Estimated by a model fitted to DFT

## hafnon, HfSiO4, Ta substituting for Hf paired with the O vacancy
ML-estimated HSE06 results
stabilization energy of the pair in Ta_Hf(-1) + v_O(0) → Ta_Hf–v_O(-1): 1.1 eV

## tetragonal SrTiO3, scandium at a strontium site next to zinc on the titanium site
surrogate HSE06 results
E_B (neutral): 2.67 eV

## β-Ga2O3, 1NN complex of substitutional Zn on the Ga site with an interstitial O atom
estimated HSE06 results
association energy for Zn_Ga(+1) + O_i(+1) → Zn_Ga–O_i(+2): 0.43 eV

## bulk hexagonal BN, F on N's site next to O on N's site
ML-estimated HSE06 results
remark: shallow levels aren't counted
transition level above valence band (+1/0): 3.84 eV

## monoclinic HfO2 (P21/c), substitutional La on the Hf sublattice beside a Fe_Hf substitution
ML-estimated HSE06 results
complex binding energy, Fe_Hf(-2) + La_Hf(-1) → Fe_Hf–La_Hf(-3): -0.15 eV

## diamond, nearest-neighbor pair of a H_i interstitial and zinc substituting for carbon
ML-estimated HSE06 results
binding energy of the pair in charge state -1: 3.47 eV

## alpha-alumina, defect pair of C in an interstitial position and vanadium in an interstitial position
ML-hybrid DFT (HSE06) results
remark: shallow levels aren't counted
transition level above valence band (+7/+6): 1.25 eV

## Hf0.5Zr0.5O2 in hafnia's polar orthorhombic form, with Hf and Zr in alternate (001) planes, nearest-neighbour configuration of substitutional B on the Hf site and the H interstitial
ML-estimated HSE06 results
binding energy at E_F = mid-gap: 1.3 eV

## monoclinic ZrO2, Ta on Zr's site next to interstitial Mn
ML-HSE06 results
binding energy of the +3 complex: -0.27 eV

## MoS2, +3 state of mobile interstitial I, bulk 2H
ML-estimated HSE06 results
migration enthalpy: 1.26 eV

## rutile SnO2, P substituting for O directly beside the O vacancy
surrogate HSE06 results
remark: shallow levels aren't counted
distance of the +3/+2 level below the conduction band: 1.57 eV

## fluorite CaF2, H_i defect and the Si-on-F substitution side by side
ML-HSE06 results
association energy for Si_F(-1) + H_i(0) → Si_F–H_i(-1): 3.17 eV

## zircon-type ZrSiO4, 1NN complex of a single Si vacancy with substitutional Ga on the Zr site
ML-predicted HSE06 results
binding energy at E_F = the valence band's top: 1.39 eV

## wurtzite GaN (P63mc), nearest-neighbor pair of Y in place of one Ga atom and Ba on the Ga site
surrogate HSE06 results
neutral binding energy: 0.12 eV

## bixbyite In2O3 (Ia-3), complex of a Be_i interstitial and a Ni_i interstitial
ML-predicted HSE06 results
binding energy at E_F = the conduction band's bottom: 0.25 eV

## Cu2O (Pn-3m), phosphorus replacing a copper atom paired with a vacant copper site
estimated HSE06 results
association energy for P_Cu(+1) + v_Cu(-1) → P_Cu–v_Cu(0): 0.89 eV

## SiC (F-43m), Nb_C bound to a nearest-neighbour C vacancy with charge +4, 3C
ML-r2SCAN results
energy barrier for diffusion (excluding formation): 5.71 eV

## germanium, Cl atom at an interstitial site beside substitutional Al on the Ge sublattice
surrogate HSE06 results
binding energy in the neutral charge state: 1.53 eV

## rhombohedral LaAlO3 (R-3c), Cl_O-Mn_La pair
surrogate HSE06 results
binding energy (positive if they attract) (Cl_O(+1) + Mn_La(+2) → Cl_O–Mn_La(+3)): 0.33 eV

## zinc-blende CdTe, Ga on Cd's site next to interstitial Li
ML-predicted HSE06 results
binding energy for Ga_Cd(+1) + Li_i(+1) → Ga_Cd–Li_i(+2): -0.32 eV

## wurtzite BeO (P63mc), C on O's site next to a vacancy of O
ML-HSE06 results
remark: shallow levels aren't counted
ε(-2/-4) above the valence band maximum: 9.2 eV

## wurtzite ZnO (P63mc), V_O vacancy next to a C_i interstitial
ML-HSE06 results
energy lowering upon pairing, v_O(+2) + C_i(+2) → v_O–C_i(+4): -1.33 eV

## BAs (F-43m), Pd migration by the interstitial mechanism, zinc-blende, charge 0
ML-HSE06 results
hopping barrier for long-range diffusion: 0.99 eV

## anatase TiO2, Mg_Ti-Sb_Ti complex
estimated HSE06 results
binding energy (positive if they attract) (Mg_Ti(-2) + Sb_Ti(+1) → Mg_Ti–Sb_Ti(-1)): 0.24 eV

## 2H-AlN, Li_Al-Mn_Al pair
ML-predicted HSE06 results
defect-pair binding energy for Li_Al(-2) + Mn_Al(-1) → Li_Al–Mn_Al(-3): -1.06 eV

## TiN (Fm-3m), P migration by the vacancy mechanism, rock-salt, on N's site, paired with a vacancy of N
surrogate r2SCAN results
migration enthalpy: 3.95 eV

## SiGe, ordered as zinc blende (the real alloy is random), N on Ge's site next to Zr on Si's site
surrogate HSE06 results
reaction energy gain for N_Ge(+1) + Zr_Si(0) → N_Ge–Zr_Si(+1): 1.02 eV

## rutile GeO2, interstitial Ni beside a Be interstitial
ML-HSE06 results
binding energy (positive if they attract) (Be_i(+2) + Ni_i(+2) → Be_i–Ni_i(+4)): -1.28 eV

## diamond cubic Si, Pd_Si-Pt_Si complex
surrogate HSE06 results
complex binding energy for total charge -2: 1.02 eV

## β-Si3N4, complex of iron at a silicon site and a nitrogen vacancy
surrogate HSE06 results
reaction energy gain for Fe_Si(-1) + v_N(-1) → Fe_Si–v_N(-2): 1.65 eV

## zinc-blende InP (F-43m), As on In's site next to S on P's site
ML-estimated HSE06 results
binding energy of the complex formed via As_In(0) + S_P(+1) → As_In–S_P(+1): 0.71 eV

## α-quartz SiO2, interstitial O immediately neighbouring Fe at a site normally held by Si
ML-estimated HSE06 results
remark: shallow levels aren't counted
location of ε(0/-1) above the valence band edge: 3.12 eV